Surrogate-model predictions for known or invented materials.

ML-r2SCAN meta-GGA gives intermetallic Mo2Ga3 [I4/mmm, No. 139] a mean interband ε2 from 800 to 2500 nm of 25.5.